According to ML-r2SCAN meta-GGA, titanium iron arsenide (Ti$_2$Fe$_3$As) (P-3m1) has a formation energy of -0.25 eV/atom. At the ML-DFT (PBEsol) level, intermetallic Y$_6$Pd$_5$Au (Immm) shows a formation energy of -0.84 eV/atom. At the ML-r2SCAN meta-GGA level, AuSSe$_2$SrY (Cmcm) shows a formation energy of -1.72 eV/atom. According to ML-r2SCAN meta-GGA, Ag$_8$Ir$_3$Mg$_3$Pd$_9$Sc (Cmmm) has a formation energy of -0.27 eV/atom. At the ML-r2SCAN meta-GGA level, lanthanum bismuth titanium oxide (La$_2$Bi$_2$Ti$_3$O$_{12}$) (Pc) shows a formation energy of -2.99 eV/atom. According to ML-r2SCAN meta-GGA, intermetallic BaLa$_5$Ga$_3$ (P1) has a formation energy of -0.45 eV/atom. At the ML-r²SCAN+U level, scandium molybdenum oxide (Sc$_3$MoO$_6$) (Ia-3) shows a formation energy of -3.41 eV/atom. According to ML-r2SCAN meta-GGA, C5H13NO7 (P21) has a formation energy of -0.71 eV/atom. At the ML-r²SCAN+rVV10 level, potassium beryllium cesium iodide (KBeCsI$_4$) (P2$_1$/m) shows a formation energy of -1.33 eV/atom. At the ML-r2SCAN meta-GGA level, intermetallic Ba$_2$Mg$_2$Bi$_3$ (Cm) shows a formation energy of -0.86 eV/atom. At the ML-r2SCAN meta-GGA level, intermetallic YMg$_2$Au$_4$Ga (R-3m) shows a formation energy of -0.59 eV/atom. According to ML-r²SCAN+D4, C$_6$Cl$_2$N$_4$S$_2$ (P4$_2$/m) has a formation energy of 0.22 eV/atom. According to ML-r2SCAN meta-GGA, Mg9In2Ir (P4/mmm) has a formation energy of -0.15 eV/atom. According to ML-r2SCAN meta-GGA, Ag$_6$BaNi$_3$Si$_6$Sr$_2$ (P4/mmm) has a formation energy of -0.32 eV/atom. At the ML-r²SCAN+rVV10 level, AlSbTeAs (P4mm) shows a formation energy of -0.16 eV/atom. At the ML-r2SCAN meta-GGA level, Cs2ZnSn (Cmcm) shows a formation energy of -0.24 eV/atom.